Machine-learning estimates, not calculations

cubic InSb (110) on hexagonal Na<sub>3</sub>Sb (0001) by ML-r2SCAN+rVV10 → work of separation 0.49 J/m²
Pa-3 PdAs2(110) on Fd-3m YRh2(110) by ML-r2SCAN+rVV10 → work of separation 3 J/m²
Pm-3m NbIr3(111) on F-43m CdTe(100) by ML-r2SCAN+rVV10 (remark: this method failed a lab check: work of separation) → work of separation 1.97 J/m²
tetragonal CuInSe<sub>2</sub> (101) on tetragonal CdZnTe<sub>2</sub> (100) [zincblende (110)] by ML-r2SCAN+rVV10 → work of separation 0.52 J/m²
tetragonal V<sub>3</sub>B<sub>2</sub> (110) on hexagonal NbB<sub>2</sub> (0001) by ML-r2SCAN+rVV10 → work of separation 6.49 J/m²
YAlO<sub>3</sub> (010) (orthorhombic perovskite type)/Ta (110) interface by ML-r2SCAN+rVV10 (remark: this method failed a lab check: a work of adhesion's change between two substrates) → work of separation 2.85 J/m²
hexagonal Re (0001) on cubic HfW<sub>2</sub> (111) by ML-r2SCAN+rVV10 → work of separation 5.73 J/m²
cubic SrMg (111) on delafossite PtCoO<sub>2</sub> (0001) by ML-r2SCAN+rVV10 → work of separation 4.6 J/m²